Task: estimate the ML-r2SCAN+rVV10 result for Gd6Ga23 [Fm-3m].
Answer: incompressibility 78 GPa

Task: estimate the ML-r2SCAN on a learned potential's paths result for migration of the aluminum vacancy in LaAl3P4 [P-43m] (ion charge: 3, path: the easiest).
Answer: migration energy ΔE_m 1.20 eV

Task: estimate the ML-r²SCAN result for PtBe2 [Fm-3m].
Answer: modulus of rigidity (G) 50 GPa

Q: What does ML-DD-r2SCANH with spin-orbit coupling give for Cd3Be7Mn4Te15 [P1]?
A: The estimated energy gap is 1.02 eV.

Q: What does ML-r²SCAN give for the (01-15) surface of Sc4N3 [R-3m]?
A: The electron work function is 2.76 eV.

Task: estimate the ML-r²SCAN result for the Ge–Pd antisite pair in BaPd3Ge [Imma] (charge: 0).
Answer: swap energy ΔE_swap for two nearby atoms 1.42 eV

Task: estimate the ML-r²SCAN result for LiTeO3 [R-3].
Answer: incompressibility 68 GPa

Task: estimate the ML-r²SCAN result for Ca3Ir4Sb2As2 [I-42m].
Answer: modulus of rigidity (G) 42.8 GPa

Task: estimate the ML-r2SCAN+rVV10 result for a film of orthorhombic ZrSi2(021) on rhombohedral LaAlO3(10-14) (remark: this method failed a lab check).
Answer: interface separation energy 1.27 J/m²

Q: What does ML-r²SCAN give for a ZrW2 contact to AlSb(001)?
A: The specific interfacial energy is 0.70 J/m².

Q: What does an ML model of an optimally tuned hybrid with spin-orbit coupling give for Y2In2Ga3Bi3S10 [P-1]?
A: The estimated energy gap is 1.17 eV.

Q: What does ML-HSE06+D3 give for cesium monoxide [P-3m1]?
A: The estimated energy gap is 2.22 eV.

Task: estimate the ML-r2SCAN+rVV10 result for Zn0.47Sn0.4Ga0.13O1.47 glass (remark: a learned potential made the glass).
Answer: density 6.10 g/cm^3

Q: What does ML-r2SCAN+rVV10 with HSE06 band edges give for a carbon-for-selenium substitution (C_{Se}) in La3CuSnSe7 [P6_3] (remark: further charges may be stable)?
A: The (0/-1) charge transition level above the VBM is 0.94 eV.

Q: What does ML-r²SCAN give for the (001) surface plane of In2Fe3O7 [P2_1/m]?
A: The ionization potential (IP) is 4.61 eV.

Q: What does ML-r2SCAN+rVV10 give for amorphous Si63Al17Au15Mg5 oxide (remark: a learned potential made the glass)?
A: The formation energy per atom is -2.77 eV atom⁻¹.

Task: estimate the ML-r2SCAN+rVV10 result for ThSe3 [C2].
Answer: modulus of rigidity (G) 14.7 GPa

Q: What does ML-r²SCAN give for CsKHfO3 [C2/c]?
A: The ion-clamped dielectric constant (r²SCAN) is 3.11.

Q: What does ML-r²SCAN give for Cu alloyed with Hf (T = 400 K)?
A: The grain-boundary segregation free energy ΔG_seg is -0.88 eV.

Q: What does ML-HSE06 give for Ge2H2(SH4) [C2/c]?
A: The ion-clamped dielectric constant is 3.02.

Q: What does an ML model of a dielectric-dependent hybrid+SOC give for β-Al0.75In0.25GaO3/β-Al1.5Ga0.5O3 on β-Al0.75Ga1.25O3(010) (remark: this method failed a lab check)?
A: The valence band offset ΔE_v (positive if lower in β-Al1.5Ga0.5O3) is 0.18 eV.

Task: estimate the ML-HSE06 result for a dysprosium-for-mercury substitution (Dy_{Hg}) in HgCdSeS [R3m] (remark: further charges may be stable; 4f levels left out).
Answer: (+1/0) charge transition level above the VBM 0.65 eV

Task: estimate the ML-HSE06 result for Ca2YbRuO6 [P21/c] (remark: without LO-TO splitting).
Answer: highest-frequency Γ mode without LO–TO splitting 739 cm^-1

Q: What does ML-r²SCAN give for W alloyed with N (T = 700 K)?
A: The grain-boundary segregation free energy ΔG_seg is -2.81 eV.

Task: estimate the ML-r2SCAN+rVV10 result for a film of hexagonal Mg(10-11) on orthorhombic SnS(100) (remark: this method failed a lab check).
Answer: interface separation energy 0.66 J/m²

Q: What does ML-r²SCAN give for the (010) surface plane of Ru5Si3 [Pbam]?
A: The surface energy γ is 2.32 J/m².

Task: estimate the ML-r²SCAN result for SrLaAg4Si4 [P4/mmm].
Answer: incompressibility 88 GPa

Q: What does ML-r²SCAN give for the (01-11) surface of Y4Al6CuPt3 [P-3m1]?
A: The electron work function is 3.57 eV.

Q: What does ML-r²SCAN give for AlHf3N5 [P-31m]?
A: The estimated energy gap is 0.97 eV.

Q: What does ML-r²SCAN give for tungsten strontium oxynitride glass (Sr/(W+Sr) = 0.14, N/(N+O) = 0.17) (remark: a learned potential made the glass)?
A: The static relative permittivity ε_r is 12.8.

Q: What does ML-r²SCAN give for Ni5B3 [Cmcm] (remark: without LO-TO splitting)?
A: The highest-frequency Γ mode without LO–TO splitting is 702 cm^-1.

Q: What does ML-r2SCAN+rVV10 give for dilute-limit Ag incorporation in germanium [R-3m]?
A: The enthalpy of dissolution of the solute from its elemental form is 1.55 eV.